Estimates, from a fitted model

For each compound: ML-estimated electron affinity [eV]; ML-estimated formation enthalpy [eV/atom]; ML-estimated modulus of compression [GPa]; ML-estimated elastic modulus [GPa]; ML-estimated thermal conductivity [W/mK]
calcium metaplumbate (CaPbO₃) | 4.78 -1.99 130 140 2.77
Pt0.75Si0.25F4 | 6.31 -1.83 25.2 39 1.77
Na₄AlF₇ | 0.00 -3.39 51 65 2.86
K2MgC4N4O4 | 0.63 -1.09 31.0 43 2.03
Ba3Al2N4 | 0.36 -1.14 83 100 1.94
Ca₁.₆₇Ge₀.₃₃N₂ | 1.30 -0.92 93 120 3.96
BaCd₃Te₄ | 3.65 -0.85 31.4 39 0.72
iodine trifluoride (IF₃) (No. 36) | 5.16 -1.32 13.6 23 1.10